# Predictions of a model fitted to DFT for materials that may not exist (not first-principles results)

When SeTeZr (space group #160) is calculated with ML-r2SCAN+rVV10, the min. plasma freq. is 0.26 eV. When Y2NbSi3TcIr4Ru3 (space group I4/mmm) is calculated with ML-r²SCAN, the minimum unscreened plasma energy over polarizations is 2.23 eV. We ran ML-r²SCAN on InNi4Sb12 (space group #204) and found that its electronic density of states N(E_F) with SO coupling is 0.555 per eV per atom. We ran ML-r2SCAN + spin-orbit coupling on NaRaIrH6 (space group F-43m) and found that its SOC-induced spin-splitting parameter α (conduction band) is 0.1156 eV Å. We ran ML-r²SCAN on MgOPrSb (space group #129) (at a temperature of 300 K) and found that its lattice thermal conductivity of a polycrystal with 100 nm grains is 3.76 W m-1 K-1. We ran ML-r2SCAN with HSE06 band edges on Sr vacancy in SrCO3 (space group Pmmn) (in the growth that favours it most) (remark: further charges may be stable) and found that its E_f(q = 0, E_F = E_VBM) is 3.68 eV. We ran ML-r²SCAN on Cs2Cu5Mn21S14Se18 (space group #131) and found that its average acoustic velocity is 2.04 km/s. When K2ReCl5F (space group I4mm) is calculated with ML-r2SCAN+rVV10 shifted to the HSE06 gap, the threshold energy for direct absorption of 1 per micrometer is 3.49 eV. When As5Se5Sr2 (space group #62) is calculated with ML-r2SCAN and r2SCAN+rVV10, the wavenumber of the highest-lying longitudinal polar phonon is 286 1/cm. We ran ML-r2SCAN+rVV10 with HSE06 band edges on tetragonal CuAu(101) on a cubic Sc2O3(100) substrate (remark: this method failed a lab check) and found that its p-type SBH is 3.31 eV. We ran ML-r²SCAN on TbAgZnP2 (space group P3m1) (remark: 4f levels left out) and found that its estimated hydrostatic deformation potential of the gap (dE_g/dlnV) is 1.39 eV. When amorphous Co56H29Si15 at 1.800 g/cm³ is calculated with ML-r2SCAN+rVV10 (remark: a learned potential made the glass), the avg. bond length is 2.194 Å. When CsNaSb2Zn2 (space group #156) is calculated with ML-r2SCAN+rVV10 shifted to the HSE06 gap, the index of refraction for c-polarized light (589 nm) is 3.03. When hexagonal Pd2Si(10-10) on a hexagonal Si3N4(10-10) substrate is calculated with ML-r2SCAN+rVV10 with HSE06 band edges (remark: this method failed a lab check), the p-type SBH is 1.94 eV. We ran ML-r²SCAN on Heusler Co2SnTa and found that its spin polarisation of the current is 100 %. When Cu3Ga (space group #194) is calculated with ML-r²SCAN, the imaginary part of the interband dielectric function at 0.5 eV is 46.